Surrogate-model predictions

Crystal & Functional & Remark & Work of separation [J/m²] \\
\hline
Pm-3m TaIr3(110) on F-43m BN(110) & ML-predicted r2SCAN+rVV10 & this method failed a lab check: work of separation & 2.23 \\
LiPd(10-10) deposited on YbSi$_2$(11-20) & ML-predicted r2SCAN+rVV10 & - & 2.77 \\
PdAs$_2$(100) deposited on InGaSb$_2$(001) [zincblende (100)] & ML-predicted r2SCAN+rVV10 & this method failed a lab check: work of separation & 0.96 \\
WSi$_2$(001) deposited on WN(0001) & ML-predicted r2SCAN+rVV10 & - & 4.86 \\